Zr₂Si contact to InAlP₂(110); ML-r²SCAN with HSE06 band edges (remark: this method failed a lab check); Schottky barrier to the conduction band: 0.93 eV
Co1 Mn1 Sn1 (No. 194); ML-r²SCAN; ΔE_f: 0.03 eV per atom
ordered Ba₀.₅Ca₀.₅SnO₃ (No. 123); ML-r²SCAN; electronic dielectric constant: 4.09
Cu6 Ga1 Zn1 (No. 187); ML-r²SCAN; free-carrier plasma frequency: 7.73 eV
Ge11 O24 Pd1 (No. 5); ML-r²SCAN; predicted band gap: 2.00 eV
H impurity in HCP Co at T = 750 K; ML-r²SCAN; ΔG_seg at grain boundaries: -0.17 eV
lanthanum metaborate (No. 161); ML-r²SCAN; predicted band gap: 5.44 eV
SrGe contact to CdZnTe₂(001); ML-r²SCAN with HSE06 band edges (remark: this method failed a lab check); Schottky barrier to the conduction band: 0.13 eV
Co4 O8 Sr1 Zn1 (No. 2); ML-HSE06; predicted band gap: 3.31 eV
(101̄4) Mg2 Te8 Ti1 Y3 surface (No. 166), from the bulk band edges; ML-HSE06; valence band maximum below the vacuum level: 5.42 eV
Rb3Sn2Pb4Cl15 (Cmcm); ML-r²SCAN+rVV10; CBM effective mass: 0.77 m₀
Bi1 Ga1 O6 Sr2 (No. 14); ML-r²SCAN; ΔE_f: -2.19 eV per atom
amorphous As22Si15Te63; ML-HSE06 (remark: a learned potential made the glass); predicted electronic gap not counting tail states: 1.50 eV
Be2As2O7 (P-1), (01-1) surface; ML-r²SCAN; valence band maximum below the vacuum level: 8.22 eV
Lu6 O18 S2 W1 (No. 64); ML-r²SCAN, quasi-harmonic to first order; r2SCAN-calculated average linear thermal expansivity at T = 300 K: 6.3 ×10⁻⁶ K⁻¹
(101) Ti1 Zn1 surface (No. 123); ML-RPBE; ΔE_CO* (RPBE): -2.03 eV
Ca4 Mo2 O18 Ta3 Zr2 (No. 11); ML-r²SCAN+U; effective mass of a hole (m*_h): 3.9 m₀
Cs1 Ho1 Mg1 Se3 (No. 63), Cs-site vacancy; ML-r²SCAN+rVV10 with HSE06 band edges (remark: further charges may be stable; 4f levels left out); (0/−1) charge transition level above the VBM: 0.45 eV
(112̄0) Cr2 Mo4 O9 surface (No. 165); ML-r²SCAN+U+rVV10; valence band maximum below the vacuum level: 5.02 eV
junction between GaSb and HgMgTe (Hg content 43.75%), pseudomorphic on GaSb(001); ML-HSE06+SOC (remark: this method failed a lab check); valence band offset ΔE_v (positive if lower in the second layer): 0.66 eV
(110) Cu1 Ge1 Li2 surface (No. 225); ML-r²SCAN; work function: 3.73 eV
Ca10Mg5As6P3F3 (I4/mcm); ML-r²SCAN; incompressibility: 57 GPa
amorphous Ge26Si8Te66; ML-r²SCAN+rVV10 (remark: a learned potential made the glass); E-modulus: 20.9 GPa
SbOCl (Cc), (201) surface, from the bulk band edges; ML-r²SCAN+rVV10; valence band maximum below the vacuum level: 6.63 eV
Ce1 S3 Sc1 (No. 62); ML-r²SCAN; static ε_r: 23.2
(101) F1 O4 S1 Sm1 surface (No. 14), from the bulk band edges; ML-r²SCAN (remark: 4f levels left out); valence band maximum below the vacuum level: 8.48 eV
Cu2 K1 Sc3 Se6 (No. 148); ML-rev-vdW-DF2; ΔE_f: -1.36 eV per atom
Hf9 Lu6 Ni2 Ru3 (No. 217); ML-r²SCAN; ΔE_f: -0.30 eV per atom
Rb6HgS4 (P63mc), Cs on S's site; an ML model of the study of a defect (r²SCAN+rVV10, against HSE06's band edges) (remark: further charges may be stable); E_form (mid-gap Fermi level, growth conditions favoring the defect): 1.73 eV
Ba1 Br6 Na1 Tb1 (No. 163), calculated at 300 K; ML-r²SCAN+rVV10; k_L (no isotope scattering): 0.49 W m-1 K-1
amorphous Hf₀.₅₁La₀.₃₃Zr₀.₁₆O₁.₈₃₅; ML-r²SCAN (remark: a learned potential made the glass); static dielectric constant: 22.0
Mg2TaN3 (Cmc21), (011) surface, from the bulk band edges; ML-HSE06; valence band maximum below the vacuum level: 5.36 eV